# ML estimates for materials that may not exist

| Crystal | Theory | Valence band offset ΔEv (positive if lower in the substrate) [eV] |
|---|---|---|
| Fm-3m NaBr(100) on Pm-3m UO3(100) | ML-r²SCAN+rVV10 with HSE06 band edges | 0.13 |
| potassium bromide (100) [Fm-3m]/molybdenum disulfide (0001) [P6_3/mmc], fit 2 | ML-r²SCAN+rVV10 with HSE06 band edges | -1.01 |